Estimated by a model fitted to DFT

cubic ScNi$_{2}$(111)/hexagonal Ti(0001) by ML-estimated r2SCAN+rVV10 => work of interfacial separation 4.93 J m⁻²
Zn(0001)/corundum-type In$_{2}$O$_{3}$(11$\bar{2}$0) by ML-estimated r2SCAN+rVV10 (remark: this method failed a lab check: a work of adhesion's change between two substrates) => work of separation (WoS) 0.93 J m⁻²
tetragonal BaNb$_{7}$O$_{9}$(001)/hexagonal MnSb(10$\bar{1}$0) by ML-estimated r2SCAN+rVV10 => work of interfacial separation 0.73 J m⁻²
orthorhombic CaSnO$_{3}$(100)/monoclinic Ca$_{3}$WO$_{6}$(010) by ML-estimated r2SCAN+rVV10 => work of interfacial separation 3 J m⁻²